{"formula": "Al2CrO9Sc3", "sg": "P-3m1, No. 164", "xc": "ML-r²SCAN+U", "mean electron effective mass [electron masses]": 1.84}